Compound  Symmetry  Functional  Bulk resistivity at room temperature [μΩ cm]
AgOsGa3  I4mm, no. 107  ML-PBEsol with spin–orbit coupling  35
Rh6Ga5Sn  Cmmm, no. 65  ML-r2SCAN meta-GGA  12
Ba3Ni6Ga2  Im-3m, no. 229  ML-r2SCAN meta-GGA  92
Sc2NiTe2  I4/mmm  ML-GGA-PBEsol  53